# Learned estimates of DFT results for materials that may not exist (not calculations)

crystalline Ta3ZrN4 gate electrode on amorphous SiO2
functional: ML-r2SCAN
remark: a learned potential made the glass
work per unit area to separate the interface without relaxation: 0.56 J/m^2

In5Ac3O (space group I4/mcm), (100) surface
functional: ML-r2SCAN+rVV10
WF: 3.19 eV

glassy Hf20.5Si8.5Al5.1O65.8
functional: ML-r2SCAN
remark: a learned potential made the glass
DC dielectric constant: 12.6

glassy Si–Mg–La–O–N (21.8 at.% Si, 11.9 at.% Mg, 7.4 at.% La, 43.6 at.% O and 15.3 at.% N)
functional: ML-r2SCAN
remark: a learned potential made the glass
predicted band gap (tail states included): 3.32 eV